Estimates for ideal, clean interfaces

Compound & Method & Remark & Work of separation [J/m²] \\
\hline
Hf3Ge2 (110) [P4/mbm]/BaSnO3 (110) [Pm-3m] & ML-r2SCAN+rVV10 & this method failed a lab check: work of separation & 3.5 \\
Zr5Si3 (10-10) [P63/mcm]/MgAs4 (101) [P41212] & ML-r2SCAN+rVV10 & this method failed a lab check: work of separation & 2.4 \\
TaSb2 (10-1) [C2/m]/PrCd (111) [Pm-3m] & ML-r2SCAN+rVV10 & - & 2 \\
Ti3Al (0001) [P63/mmc]/Sc2C (10-10) [P-3m1] & ML-r2SCAN+rVV10 & - & 2.6 \\
Os (10-10) [P63/mmc]/ZnO (10-10) [P63mc] & ML-r2SCAN+rVV10 & this method failed a lab check: work of separation & 2.3 \\
Pt(111) on Ta2C(01−12) (anti-CdI2 structure) & ML-r2SCAN+rVV10 & this method has passed no lab check, and failed one on pairs that react & 5 \\
YSi2 (001) [I41/amd]/Si (100) [Fd-3m] & ML-r2SCAN+rVV10 & this method failed a lab check: work of separation & 3 \\
V (100) [Im-3m]/InN (11-20) [P63mc] & ML-r2SCAN+rVV10 & this method failed a lab check: work of separation & 5.1 \\